Surrogate-model predictions

formula, method, remark, work of separation W_sep [J/m^2]
Pm-3m ZrIr3(100) on Fd-3m LaRu2(100), ML-r2SCAN+rVV10, -, 4.75
monoclinic ZnSiO3(010) covered by cubic Au(110), ML-r2SCAN+rVV10, this method failed a lab check: work of separation, 0.77
cubic PaN(100) covered by cubic HoTl(100), ML-r2SCAN+rVV10, -, 2.25
P-421c Pd4S(110) on R-3c LaAlO3(11-20), ML-r2SCAN+rVV10, this method failed a lab check: work of separation, 1.71
cubic ZnS(110) covered by cubic MgCu2(100), ML-r2SCAN+rVV10, this method failed a lab check: work of separation, 1.14
tetragonal ZnSb2O6(100) covered by tetragonal TiGa3(101), ML-r2SCAN+rVV10, this method failed a lab check: work of separation, 3.02
tetragonal W2B(101) covered by hexagonal MnAs(10-10), ML-r2SCAN+rVV10, -, 2.97
tetragonal IrO2(101) covered by cubic NdHg(100), ML-r2SCAN+rVV10, -, 4.73
orthorhombic BaZnF4(010) covered by cubic Cu(110), ML-r2SCAN+rVV10, this method failed a lab check: work of separation, 0.51
tetragonal CuInSe2(101) covered by cubic InP(110), ML-r2SCAN+rVV10, -, 0.73
orthorhombic PtF4(010) covered by cubic Nb(110), ML-r2SCAN+rVV10, this method failed a lab check: work of separation, 6.15
cubic LaZn(110) covered by monoclinic Nb2Se(001), ML-r2SCAN+rVV10, -, 1.46
Ni(111) deposited on TiB(101) (FeB structure), ML-r2SCAN+rVV10, "this method has passed no lab check, and failed one on pairs that react", 4.03
cubic Ge(111) covered by monoclinic CaAl4O7(100), ML-r2SCAN+rVV10, -, 0.75
C2/m Pt3Si(10-1) on I4/mmm Pa(101), ML-r2SCAN+rVV10, -, 5
orthorhombic KAuO2(010) covered by tetragonal CrO2(110), ML-r2SCAN+rVV10, this method failed a lab check: work of separation, 0.69